Estimated by a model fitted to DFT

* 4H-SiC, Au on C's site next to interstitial F: surrogate HSE06 (remark: shallow levels aren't counted) thermodynamic -2/-3 level above the valence band 3.14 eV
* bixbyite In2O3 (space group Ia-3), Ag_In-Ag_In complex: ML-HSE06 (remark: shallow levels aren't counted) ε(+1/0) referenced to the valence band edge 0.47 eV
* wurtzite AlN, K_Al-Sn_Al pair: estimated HSE06 (remark: shallow levels aren't counted) transition level for +1/0 relative to the VBM 1.26 eV
* polar orthorhombic HfO2, Mg substituting for Hf immediately neighbouring Mo on the Hf sublattice: ML-predicted HSE06 (remark: shallow levels aren't counted) +2/0 thermodynamic level (from VBM) 0.89 eV
* diamond cubic Si (space group Fd-3m), F_i interstitial beside interstitial chlorine: surrogate HSE06 (remark: shallow levels aren't counted) location of ε(+2/0) above the valence band edge 0.22 eV
* sphalerite (ZnS), In_Zn-Mn_Zn pair: estimated HSE06 (remark: shallow levels aren't counted) +2/+1 ionization level above the VBM 0.23 eV
* 2H-WS2, Be at a site normally held by W paired with Na occupying one W site at nearest-neighbour distance: estimated HSE06 (remark: shallow levels aren't counted) thermodynamic charge transition level (-2/-3) from the valence band 1.22 eV
* Hf0.5Zr0.5O2 in hafnia's polar orthorhombic form, with Hf and Zr in alternate (001) planes, interstitial manganese beside magnesium replacing a hafnium atom: surrogate HSE06 (remark: shallow levels aren't counted) ε(+4/+3) above the valence band maximum 0.93 eV
* zinc-blende AlAs, nearest-neighbour pair of N occupying one As site and an extra Fe atom between lattice sites: ML-estimated HSE06 (remark: shallow levels aren't counted) ε(+2/+1) above the valence band maximum 0.18 eV
* α-quartz SiO2, first-neighbour pair formed by one Li atom in an interstitial position and C occupying one Si site: surrogate HSE06 (remark: shallow levels aren't counted) +2/+1 level, VBM-referenced 0.06 eV
* 2H-MoS2 (space group P63/mmc), Na occupying one Mo site and Re on the Mo sublattice side by side: ML-predicted HSE06 (remark: shallow levels aren't counted) location of ε(-1/-2) above the valence band edge 0.66 eV
* hexagonal La2O3 (space group P-3m1), Mg_La substitution next to sulfur replacing an oxygen atom: ML-HSE06 (remark: shallow levels aren't counted) transition level above valence band (+5/+3) 1.37 eV
* alpha-GaN, nearest-neighbor pair of Na in place of one Ga atom and a Cd atom occupying a Ga site: surrogate HSE06 (remark: shallow levels aren't counted) -1/-2 charge-state transition energy above the VBM 1.05 eV
* MgO (space group Fm-3m), Al substituting for Mg next to a Fe atom occupying a Mg site: ML-predicted HSE06 (remark: shallow levels aren't counted) transition level above valence band (+1/0) 5.55 eV
* baddeleyite (ZrO2), single Zr interstitial next to Mg occupying one Zr site: ML-estimated HSE06 (remark: shallow levels aren't counted) transition level above valence band (-1/-2) 4.95 eV
* beta-Si3N4 (space group P63/m), Zn on Si's site next to interstitial vanadium (V, which isn't a vacancy): surrogate HSE (remark: shallow levels aren't counted) transition level above valence band (-1/-2) 5.11 eV
* orthorhombic Si2N2O, interstitial Cl adjacent to the Cl_i defect: ML-estimated HSE06 (remark: shallow levels aren't counted) E(0/-2) − E_VBM 3.64 eV
* alpha-Al2O3, Ag_Al-Li_Al complex: surrogate HSE06 (remark: shallow levels aren't counted) (+1/0) level measured from the valence band maximum 0.65 eV
* zinc-blende InP, Cl at a P site paired with a Se_P substitution: estimated HSE06 (remark: shallow levels aren't counted) (+3/+1) level measured from the valence band maximum 0.8 eV
* rhombohedral perovskite LaAlO3, complex of a B_Al substitution and strontium replacing a lanthanum atom: ML-HSE06 (remark: shallow levels aren't counted) +2/+1 charge-state transition energy above the VBM 0.15 eV
* anatase TiO2, Lu at a site normally held by Ti next to Sr occupying one Ti site: ML-predicted HSE06 (remark: shallow levels aren't counted) position of the -1/-3 level above the VBM 1.51 eV
* InGaZnO4 (space group P2/m), N-on-O substitution immediately neighbouring the Be-on-In substitution, an ordered alloy: ML-estimated HSE06 (remark: shallow levels aren't counted) +3/-1 level, VBM-referenced 1.71 eV
* cubic Y2O3, carbon interstitial beside a nitrogen atom occupying an oxygen site: ML-predicted HSE06 (remark: shallow levels aren't counted) position of the +3/+1 level above the VBM 2.72 eV
* β-Ga2O3, complex of beryllium on the gallium site and manganese in place of one gallium atom: surrogate HSE06 (remark: shallow levels aren't counted) +1/0 level, VBM-referenced 1.13 eV
* SiGe, ordered as zinc blende (the real alloy is random), 1NN complex of the Cr interstitial with C substituting for Si: ML-predicted HSE06 (remark: shallow levels aren't counted) transition level above valence band (+2/+1) 0.03 eV
* quartz-type GeO2, complex of Na at a Ge site and a C_i interstitial: ML-predicted HSE06 (remark: shallow levels aren't counted) transition level above valence band (+2/+1) 0.57 eV
* litharge-type SnO, complex of substitutional iron on the tin sublattice and a vacant tin site: ML-predicted HSE06 (remark: shallow levels aren't counted) 0/-1 thermodynamic level (from VBM) 0.14 eV